Estimates for ideal, clean interfaces

* cubic YbHg(111) deposited on rhombohedral InF3(0001): ML-predicted r²SCAN+rVV10 (remark: this method failed a lab check: work of separation) work of separation per unit area 2.85 J m-2
* ReO3(110) (rhenium trioxide type) with an Ag(111) overlayer: ML-predicted r²SCAN+rVV10 (remark: this method has passed no lab check, and failed one on pairs that react) interface separation energy 0.67 J m-2
* orthorhombic TiB(001) deposited on orthorhombic Co2Si(001): ML-predicted r²SCAN+rVV10 work of separation per unit area 4.69 J m-2
* tetragonal ZrSiS(001) deposited on cubic Au(111): ML-predicted r²SCAN+rVV10 work of separation per unit area 0.81 J m-2
* hexagonal PdTe(0001) deposited on tetragonal Nb5Se4(100): ML-predicted r²SCAN+rVV10 work of separation per unit area 1.23 J m-2
* cubic HoRh(111) deposited on tetragonal SnO2(101): ML-predicted r²SCAN+rVV10 (remark: this method failed a lab check: work of separation) work of separation per unit area 3.59 J m-2
* Pm-3m RbCaF3(110) on I-42d AgAlTe2(110): ML-predicted r²SCAN+rVV10 work of separation per unit area 0.87 J m-2
* cubic YbIn(100) deposited on orthorhombic FeAl6(001): ML-predicted r²SCAN+rVV10 work of separation per unit area 2.31 J m-2
* tetragonal Nb5Te4(100) deposited on orthorhombic Ir2Si(010): ML-predicted r²SCAN+rVV10 work of separation per unit area 1.3 J m-2
* P6/mmm SrPd5(11-21) on Pm-3m Ti3AlN(110): ML-predicted r²SCAN+rVV10 work of separation per unit area 4.48 J m-2
* tetragonal ZnAl2Se4(100) deposited on cubic RbF(100): ML-predicted r²SCAN+rVV10 work of separation per unit area 0.17 J m-2
* hexagonal SrIn2P2(10-10) deposited on tetragonal Cu2ZnSiTe4(110): ML-predicted r²SCAN+rVV10 work of separation per unit area 0.54 J m-2
* P6/mmm LaCu2(0001) on Pnma Co2Si(001): ML-predicted r²SCAN+rVV10 work of separation per unit area 3.26 J m-2
* In2O3(01−12) (corundum structure) with a Pb(001) overlayer: ML-predicted r²SCAN+rVV10 (remark: this method failed a lab check: a work of adhesion's change between two substrates) interface separation energy 0.92 J m-2
* trigonal Te(10-10) deposited on tetragonal KrF2(112): ML-predicted r²SCAN+rVV10 work of separation per unit area 0.85 J m-2
* cubic Mo3Si(110) deposited on tetragonal BaHI(001): ML-predicted r²SCAN+rVV10 (remark: this method failed a lab check: work of separation) work of separation per unit area 0.76 J m-2
* rhombohedral AgInO2(01-12) deposited on cubic BaSnO3(100): ML-predicted r²SCAN+rVV10 work of separation per unit area 1.23 J m-2
* tetragonal MoSi2(110) deposited on tetragonal YSi2(001): ML-predicted r²SCAN+rVV10 work of separation per unit area 2.53 J m-2
* tetragonal W5Si3(110) deposited on orthorhombic ZrPtGe(001): ML-predicted r²SCAN+rVV10 work of separation per unit area 4.01 J m-2
* Cu3Au(111) on Li3PO4(010) (lithiophosphate structure): ML-predicted r²SCAN+rVV10 (remark: this method failed a lab check: a work of adhesion's change between two substrates) interface separation energy 0.55 J m-2
* Ti-terminated TiB2(0001) (aluminium diboride type) with a Pb(111) overlayer: ML-predicted r²SCAN+rVV10 (remark: this method has passed no lab check, and failed one on pairs that react) interface separation energy 2.92 J m-2
* cubic YAg(100) deposited on tetragonal CoF2(100): ML-predicted r²SCAN+rVV10 (remark: this method failed a lab check: work of separation) work of separation per unit area 3.18 J m-2
* hexagonal AlB2(10-11) deposited on orthorhombic ZrSi2(021): ML-predicted r²SCAN+rVV10 work of separation per unit area 2.12 J m-2
* hexagonal NbN(10-10) deposited on monoclinic CuNbO3(110): ML-predicted r²SCAN+rVV10 (remark: this method failed a lab check: work of separation) work of separation per unit area 1.59 J m-2
* orthorhombic NbB(010) deposited on hexagonal MoP(0001): ML-predicted r²SCAN+rVV10 work of separation per unit area 5.09 J m-2
* hexagonal Cr2AlC(0001) deposited on orthorhombic Ti3B4(001): ML-predicted r²SCAN+rVV10 work of separation per unit area 4.05 J m-2
* tetragonal Y2BiO2(001) deposited on tetragonal PdHg(101): ML-predicted r²SCAN+rVV10 work of separation per unit area 2.58 J m-2
* rhombohedral NaHoS2(0001) deposited on cubic AlAs(111)A: ML-predicted r²SCAN+rVV10 work of separation per unit area 0.83 J m-2
* cubic PdCu3(110) deposited on tetragonal MoSi2(001): ML-predicted r²SCAN+rVV10 work of separation per unit area 3.69 J m-2
* hexagonal NdGa2(10-11) deposited on cubic Cu(111): ML-predicted r²SCAN+rVV10 work of separation per unit area 2.53 J m-2
* TaSi2(0001) (C40 type) with a Pd(111) overlayer: ML-predicted r²SCAN+rVV10 (remark: this method has passed no lab check, and failed one on pairs that react) interface separation energy 4.5 J m-2
* P63/mmc Ti2InN(0001) on P4/mmm MnPt(110): ML-predicted r²SCAN+rVV10 work of separation per unit area 4.57 J m-2